## junction between GaAs1−xSbx (x = 0.5625) and InxGa1−xAs (x = 0.5625) on GaAs(001)
ML-HSE06+SOC results
remark: this method failed a lab check
hole barrier from the first layer into the second: 0.51 eV

## junction between In0.125Al0.4375Ga0.4375P0.875Sb0.125 and MgS1−xSex (x = 0.5) on Ge(110)
ML-HSE06+SOC results
remark: this method failed a lab check
hole barrier from the first layer into the second: 1.92 eV

## junction between GaAs and In0.0625Ga0.9375As0.8125P0.1875 on ZnSe(001)
ML-HSE06+SOC results
remark: this method failed a lab check
hole barrier from the first layer into the second: 0.05 eV

## In0.5Ga0.5As0.5P0.5/Zn0.8125Mg0.1875S0.125Se0.875 on GaAs(001)
ML-HSE06+SOC results
remark: this method failed a lab check
hole barrier from the first layer into the second: 0.98 eV

## junction between MgS and In0.6875Al0.3125As0.875Sb0.125 on MgS0.3125Se0.6875(001)
ML-HSE06+SOC results
remark: this method failed a lab check
hole barrier from the first layer into the second: -2.38 eV

## junction between InxGa1−xSb (x = 0.4375) and In0.625Ga0.375As0.75Sb0.25 on In0.125Al0.875Sb(001)
ML-HSE06+SOC results
remark: this method failed a lab check
hole barrier from the first layer into the second: 0.29 eV

## junction between CdS1−xSex (x = 0.1875) and In0.625Al0.375P0.6875Sb0.3125 on InP(001)
ML-HSE06+SOC results
remark: this method failed a lab check
hole barrier from the first layer into the second: -1.30 eV

## junction between InxGa1−xP (x = 0.3125) and GaAs1−xPx (x = 0.625) on GaAs(001)
ML-HSE06+SOC results
remark: this method failed a lab check
hole barrier from the first layer into the second: -0.23 eV